Machine-learning estimates, not calculations

Calculations on NiB(111) on top of NbPd3(001) with surrogate r2SCAN+rVV10 yield an interfacial work of separation of 4 J/m².
Calculations on Ta2C(01-11) on top of NdSe(100) with surrogate r2SCAN+rVV10 yield an interfacial work of separation of 1.9 J/m².